Task: estimate the ML-r2SCAN meta-GGA result for a (01-12)-oriented Y4Zn3Sn surface (R-3m).
Answer: work function φ 3.40 eV

Q: What does ML-r²SCAN+rVV10 with HSE06 band edges give for the SrH2(100)/Cu2O(110) interface?
A: The E_v(SrH2) - E_v(Cu2O) is -0.91 eV.

Task: estimate the ML model of a dielectric-dependent hybrid with spin–orbit coupling result for LaScO3/LaAl0.5Sc0.5O3 on BaSnO3(001) (remark: this method failed a lab check).
Answer: E_c(LaAl0.5Sc0.5O3) - E_c(LaScO3) 0.04 eV

Task: estimate the ML-r2SCAN meta-GGA result for amorphous W34Nb32La29Si5 oxide (remark: a learned potential made the glass).
Answer: static dielectric constant ε_0 14.9

Task: estimate the ML-r2SCAN meta-GGA result for a dilute Sc solute in gold (Fm-3m).
Answer: E_sol relative to the pure solute element -2.52 eV

Task: estimate the ML-r²SCAN with HSE06's shift result for amorphous Hf66La34 oxynitride with 9% N (remark: a learned potential made the glass; this method failed a lab check).
Answer: predicted optical band gap E_g from the Tauc plot 4.29 eV

Task: estimate the ML-HSE06 hybrid DFT result for an O-site vacancy in Mg4V2O9 (P-3c1) (remark: further charges may be stable).
Answer: (1+/0) donor level above the valence band 3.26 eV

Q: What does ML-r2SCAN meta-GGA give for Hf5Sc5Zn5Ir2Rh3 (P4/m)?
A: The predicted energy gap is 0.00 eV.

Q: What does ML-r2SCAN meta-GGA give for a (010)-oriented Gd4Sn2Mo3Ru surface (Pm)?
A: The nitrogen adsorption energy calculated with the r²SCAN functional is -2.13 eV.

Q: What does ML-r2SCAN meta-GGA give for a (151)-oriented CsY2F7 surface (Cmmm)?
A: The specific surface energy is 0.48 J m⁻².

Q: What does an ML model of a dielectric-dependent hybrid with spin–orbit coupling give for the Ba0.5Ca0.5Zr0.75Hf0.25O3/YGa0.25Lu0.75O3 heterojunction, coherently strained to (001)-oriented KTaO3 (remark: this method failed a lab check)?
A: The E_c(YGa0.25Lu0.75O3) - E_c(Ba0.5Ca0.5Zr0.75Hf0.25O3) is 1.25 eV.

Task: estimate the ML-r2SCAN meta-GGA result for amorphous SiO2/HfO2 with an oxide layer of 75% Tl and 25% Be (remark: a learned potential made the glass; this method failed a lab check; the HfO2 is largely crystalline).
Answer: gate threshold voltage shift -1.034 V

Q: What does ML-r²SCAN+rVV10 with HSE06 band edges give for LaCuO2(01-12) with a Ti2N(110) overlayer (remark: this method failed a lab check)?
A: The n-type barrier height is 0.98 eV.

Q: What does ML-r2SCAN meta-GGA give for Ir solute in Ti at 850 K?
A: The Gibbs free energy of grain boundary segregation is -0.53 eV.

Q: What does ML-r2SCAN meta-GGA give for MgAl2GeP4 (Pmc21) (remark: without LO-TO splitting)?
A: The highest optical phonon frequency at Γ is 442 1/cm.

Task: estimate the ML-r2SCAN meta-GGA result for Sc4Sr2Rh (R-3m).
Answer: heat of formation -0.16 eV/atom

Task: estimate the ML-r2SCAN meta-GGA result for C7H7NO4S (P21/c).
Answer: high-frequency dielectric constant ε_∞ (r2SCAN) 2.85

Q: What does ML-r²SCAN+U+rVV10 give for Ni18PdO4F32 (Fdd2)?
A: The predicted energy gap is 1.23 eV.

Task: estimate the ML-r2SCAN meta-GGA result for amorphous Co61P29Ca10 (remark: a learned potential made the glass).
Answer: dens. 6.36 g/cm³

Q: What does ML-r2SCAN meta-GGA give for the (11-1) surface of Sc5Al15PdRu9 (C2/c)?
A: The specific surface energy is 1.90 J m⁻².

Q: What does ML-r2SCAN meta-GGA give for a neutral Ni-site vacancy in Sm11Ni4In9 (Cmmm) (Ni-rich)?
A: The formation energy is 0.71 eV.

Q: What does ML-r²SCAN+rVV10 with HSE06 band edges give for CeO2(111) with a TiSi2(001) (Fddd) overlayer (remark: this method failed a lab check)?
A: The n-type barrier height is 0.78 eV.

Task: estimate the ML-r²SCAN+rVV10 on a learned potential's paths result for migration of the Zr vacancy in Cs2ZrSnTe4 (P2/m) (path: the easiest).
Answer: activation barrier for hopping 1.53 eV

Task: estimate the ML-r²SCAN+U result for a (100)-oriented CaPbV2O8 surface (C2/m) (from the bulk band edges).
Answer: valence band maximum below the vacuum level 8.56 eV